Approximate values: calculated results with some random noise added.

Method: approximate HSE06; property: segregation energy (from the interior of In0.5Ga0.5P); structure: B in place of Al, Ga or In at the interface of In0.5Al0.5P on In0.5Ga0.5P(001) (1.55×10¹⁴ per cm²); value: about 0.02 eV.
Estimated segregation energy (from the interior of InP) for As- or P-site O at the In0.5Al0.5As-on-InP(001) interface (1.43×10¹⁴ atoms/cm²) (approximate r2SCAN): about -0.27 eV.
For the segregation energy (from the interior of GaAs) of Al- or Ga-site Mn at the AlAs-on-GaAs(001) interface (1.56×10¹⁴ atoms/cm²), approximate r2SCAN yields 0.1 eV.
Density functional theory with approximate r2SCAN puts the segregation energy (from the interior of Si0.5Ge0.5) for substitutional Ga on Ge or Si sites at the Si0.5Ge0.5/Si(111) interface (0.65×10¹⁴ atoms/cm²) (remark: the alloy is an ordered stand-in) at about 0.1 eV.
The segregation energy (from the interior of Si0.5Ge0.5) obtained with approximate r2SCAN for In in place of Ge or Si at the interface of Si0.5Ge0.5 on Si(110) (1.19×10¹⁴ per cm²) (remark: the alloy is an ordered stand-in) is 0.0 eV.
For reference, the approximate r2SCAN segregation energy (from the interior of In0.5Ga0.5P) for N in place of As or P at the interface of In0.5Ga0.5P on GaAs(001) (1.56×10¹⁴ per cm²) is about -0.05 eV.
For N in place of Ge or Si at the interface of Si on Si0.75Ge0.25(001) (0.83×10¹⁴ per cm²) (remark: another sort of site lies lower; the alloy is an ordered stand-in; a nearly equal site gives another shift), approximate r2SCAN gives the segregation energy (from the interior of Si0.75Ge0.25) as -0.02 eV.
For a system consisting of As- or P-site C at the In0.5Al0.5As-on-InP(001) interface (1.43×10¹⁴ atoms/cm²), the approximate r2SCAN segregation energy (from the interior of InP) is -0.3 eV.
Based on approximate r2SCAN, the segregation energy (from the interior of Si0.5Ge0.5) for the H interstitial at the interface between Si0.5Ge0.5 and the Si(110) substrate (0.6×10¹⁴ atoms/cm²) (remark: the alloy is an ordered stand-in) is estimated at about -0.04 eV.
The segregation energy (from the interior of Si0.75Ge0.25) obtained with approximate r2SCAN for In in place of Ge or Si at the interface of Si0.75Ge0.25 on Si(110) (1.19×10¹⁴ per cm²) (remark: the alloy is an ordered stand-in) is 0.04 eV.
We consider the In0.25Ga0.75N/GaN(0001) heterojunction with an interfacial Sb_N defect (2.85×10¹⁴ atoms/cm²), for which the approximate HSE06 segregation energy (from the interior of GaN) is -0.57 eV.
Modelling the In0.5Al0.5As/In0.5Ga0.5As(001) heterojunction with an interfacial N_As defect (1.44×10¹⁴ atoms/cm²) with approximate HSE06, one finds that the segregation energy (from the interior of In0.5Ga0.5As) is -0.6 eV.
For reference, the approximate r2SCAN segregation energy (from the interior of GaN) for H as an interstitial at the interface of In0.25Ga0.75N on GaN(0001) (0.95×10¹⁴ per cm²) is -0.66 eV.
The approximate r2SCAN number for the segregation energy (from the interior of Si0.75Ge0.25) of substitutional Sb on Ge or Si sites at the Si0.75Ge0.25/Si(110) interface (1.19×10¹⁴ atoms/cm²) (remark: the alloy is an ordered stand-in) is about -0.03 eV.
In approximate r2SCAN, the segregation energy (from the interior of In0.5Ga0.5As) associated with substitutional Ge on the Al, Ga or In site at the In0.5Al0.5As/In0.5Ga0.5As(001) heterointerface (1.44×10¹⁴ atoms/cm²) is about 0.0 eV.
